Neural-network predictions for known or invented materials (not simulated directly).

Task: estimate the ML-r2SCAN+rVV10 result for BiAu2Li2SbN [I4mm].
Answer: unscreened Drude plasma frequency ħω_p 4.30 eV

Q: What does ML-r²SCAN give for InAgIrSc [C2/c]?
A: The unscreened Drude plasma frequency ħω_p is 4.16 eV.

Task: estimate the ML-r²SCAN result for La2SbAu3Al4 [P-4m2].
Answer: unscreened Drude plasma frequency ħω_p 3.98 eV

Task: estimate the ML-r²SCAN result for Y12Si3GeTe8Se3 [C2/m].
Answer: unscreened Drude plasma frequency ħω_p 2.84 eV

Q: What does ML-r2SCAN+rVV10 give for Fe2SnP [Pm]?
A: The unscreened Drude plasma frequency ħω_p is 2.95 eV.

Task: estimate the ML-r²SCAN result for AgGa4 [P4/mmm].
Answer: unscreened Drude plasma frequency ħω_p 8.19 eV

Q: What does ML-r²SCAN give for Bi8K4SeS7 [I4/mmm]?
A: The unscreened Drude plasma frequency ħω_p is 2.94 eV.

Q: What does ML-r²SCAN give for Pt9Ru3Ho8La4 [P-3]?
A: The unscreened Drude plasma frequency ħω_p is 2.22 eV.

Task: estimate the ML-r²SCAN result for GaRh5Mg6 [Immm].
Answer: unscreened Drude plasma frequency ħω_p 4.35 eV

Q: What does ML-r²SCAN give for CeGeCu4 [P-6m2]?
A: The unscreened Drude plasma frequency ħω_p is 3.52 eV.

Task: estimate the ML-r²SCAN result for CuGaY [Cmcm].
Answer: unscreened Drude plasma frequency ħω_p 4.17 eV

Task: estimate the ML-r²SCAN result for La2Pt3CuGe4 [P-4m2].
Answer: unscreened Drude plasma frequency ħω_p 4.72 eV